Properties predicted by machine learning (not first-principles results).

ML-r2SCAN+U run on Na3Li2NiO4 (P-1) finished: electron effective mass = 17.5 m_0
ML-r²SCAN run on NdZr3CuHgPd (#38) finished: plasma frequency = 2.55 eV
ML-r2SCAN+rVV10 run on Nb9Te8 (P1), neutral Te vacancy, Te-rich finished: formation energy = 3.09 eV
ML-HSE06 run on Y5Si3H (#129) finished: predicted band gap = 0.00 eV